1. Hf3MoIn2N2 in No. 156: ML-r2SCAN imaginary part of the dielectric constant due to interband transitions at 0.5 eV 39.7
2. Hf2TiCu in No. 123: ML-r2SCAN imaginary part of the dielectric constant due to interband transitions at 0.5 eV 65